Surrogate-model predictions

crystalline InGaZnO4, with Ga and Zn ordered in rows, B-on-In substitution as a nearest neighbour of Re substituting for In by ML-estimated HSE06 => pair binding energy at total charge +4 0.61 eV
litharge-type SnO, P_O-V_O pair by ML-estimated HSE06 => binding energy, neutral complex from neutral partners 0.79 eV
zircon, ZrSiO4, nearest-neighbor pair of zinc replacing a zirconium atom and substitutional yttrium on the zirconium sublattice by surrogate HSE06 (remark: shallow levels aren't counted) => (+1/0) level measured from the valence band maximum 0.18 eV
monoclinic HfO2 in P21/c, Lu at a Hf site paired with a Ni atom at an interstitial site by estimated HSE06 (remark: shallow levels aren't counted) => ε(-2/-3) − E_V 5.66 eV
α-Al2O3, Fe_Al-Nb_Al complex by surrogate HSE06 => fixed-charge binding energy for Fe_Al(0) + Nb_Al(+2) → Fe_Al–Nb_Al(+2) 0.12 eV
wurtzite GaN, complex of an O_N substitution and a strontium atom occupying a gallium site by ML-HSE06 => equilibrium binding energy at the valence band's top 0.61 eV
germanium, Ga_Ge-Cl_i complex by surrogate HSE06 => binding energy (Fermi level at mid-gap) 0.68 eV
hafnon, HfSiO4, Al on the Hf sublattice next to the O-on-Hf substitution by surrogate HSE06 => binding energy (Fermi level at the conduction band's bottom) -0.98 eV
monoclinic Ga2O3, substitutional Ca on the Ga sublattice next to a Be interstitial by ML-estimated HSE06 (remark: shallow levels aren't counted) => (+2/+1) level measured from the valence band maximum 0.18 eV
silicon, +2 state of Fe interstitial by ML-estimated r2SCAN => diffusion barrier 0.72 eV
SiC, Nb_C bound to a nearest-neighbour C vacancy, q = -1, 4H by ML-predicted r2SCAN => migration enthalpy 4.69 eV
CuAu-type InGaAs2, Fe on the In sublattice next to substitutional C on the As site, an ordered alloy by ML-estimated HSE06 => binding energy of the neutral pair -0.04 eV